Estimated by a model fitted to DFT

formula, theory, remark, work of separation [J/m²]
cubic CuS2(110)/orthorhombic Ca2SnO4(010) interface, ML-estimated r²SCAN+rVV10, this method failed a lab check: work of separation, 1.14
hexagonal Dy(0001)/cubic GaP(110) interface, ML-estimated r²SCAN+rVV10, this method failed a lab check: work of separation, 2.52